Properties predicted by machine learning:

Calculations on the CuAu(101)/tantalum hemicarbide (0001) interface with ML-r2SCAN+rVV10 (remark: this method failed a lab check) yield an interfacial cleavage energy of 4.17 J/m².

Calculations on La6Au5(013) in Immm with ML-DFT-r2SCAN yield a specific surface energy of 0.82 J/m².

With ML-DFT-r2SCAN, we obtain for Ag3GeBiPtAu2(021) in Pmmn a work function φ of 4.48 eV.

With ML-r2SCAN+rVV10, we obtain for Ti2GaNi11As2 in P-1 (remark: without LO-TO splitting) a maximum zone-center phonon frequency (no LO-TO splitting) of 317 cm⁻¹.

With ML-DFT-r2SCAN, we obtain for a neutral Ga vacancy in Th2Ga6Ge3 in P-62m (Ga-rich) a ΔEf of -0.14 eV.

With ML-DFT-r2SCAN, we obtain for Mg5Ta3C8 in R-3m a predicted bandgap of 0.00 eV.

With ML-r2SCAN+rVV10 with HSE06 band edges, we obtain for N incorporated on the Se sublattice in tungsten diselenide (WSe2) in P63/mmc (remark: further charges may be stable) a (1-/0) defect level above the top of the valence band of 0.28 eV.

With ML-r2SCAN on a learned potential's paths, we obtain for Tm migration by the vacancy mechanism in Tm2Au2In in P42/mnm (path: the easiest) an activation barrier for hopping of 1.62 eV.

Calculations on amorphous Al51Y26Hf23 oxide with ML-r2SCAN with HSE06's shift (remark: a learned potential made the glass; this method failed a lab check) yield a predicted Eg (Tauc) of 5.80 eV.

Calculations on Eu2Mg2NiAs3 in P63/mmc with ML-DFT-r2SCAN yield a shear modulus of 41.5 GPa.

Calculations on the Pd3Pb/O-terminated diamond(111) interface with ML-r2SCAN with HSE06 band edges (remark: this method failed a lab check) yield an n-type Schottky barrier height of 3.82 eV.

Calculations on melt-quenched amorphous Al18.3Si14.6Hf7.7O33.8N25.5 with ML-r2SCAN+rVV10 (remark: a learned potential made the glass) yield a formation energy E_f of -2.34 eV per atom.